Estimated by a model fitted to DFT

cubic RuAl(111) on top of hexagonal LaCu₂(0001) | surrogate r2SCAN+rVV10 | work of separation 4.8 J m⁻²
cubic Pd₁₃Te₃(111) on top of cubic InAs(111)A | surrogate r2SCAN+rVV10 (remark: this method failed a lab check: work of separation) | work of separation 2.4 J m⁻²
Be(0001) on top of MoSi-ended Mo₃Si(001) | surrogate r2SCAN+rVV10 (remark: this method has passed no lab check, and failed one on pairs that react) | work of separation 3.3 J m⁻²
orthorhombic CaSO₄(010) on top of trigonal SiO₂(011̄1) | surrogate r2SCAN+rVV10 | work of separation 0.8 J m⁻²